Ge(110) covered by Ni by ML-r2SCAN => specific interfacial energy 0.28 J/m^2
amorphous Si57Al43 oxide by ML-r2SCAN (remark: a learned potential made the glass) => estimated gap with tail states 4.64 eV
barium gold vanadium telluride (BaAuVTe3) in #11 by ML-r2SCAN => average linear thermal expansion coefficient at 300 K 18.7 10⁻⁶/K
LiTeBr in #2 by ML-r²SCAN+rVV10 => effective mass of electrons 0.37 m0
SrMgZnCdP4O14 in #2 by ML-r2SCAN => electronic dielectric constant 2.84
bismuth tantalum oxide (Bi24Ta2O41) in #16, point defect Ta(Bi) by ML-r²SCAN with HSE06 band edges (remark: further charges may be stable) => acceptor ionization energy (0/-1) 2.89 eV
potassium sulfide (K2S3) in #15 by ML-HSE06, on the structure from r²SCAN+rVV10 => optical dielectric constant ε∞ calculated with HSE06 3.61
amorphous Ge16Se30S46Te8 by ML-r²SCAN+rVV10 (remark: a learned potential made the glass) => Young's modulus 12.6 GPa
pyrite-type PdAs2(100)/tetragonal Ca4As2O(001) stack by ML-r²SCAN+rVV10 (remark: this method failed a lab check) => interfacial work of separation 0.95 J/m^2
Hf4Zr6Sn4Mo3Ir15 in #71 by ML-r2SCAN => plasma frequency 2.88 eV
silver vanadium chloride (AgVCl5) in #32 by ML-r²SCAN+U => effective mass of electrons 5.4 m0
Ca4Ti4Mn2GeIr5 in P-3m1 by ML-r2SCAN => estimated bandgap 0.00 eV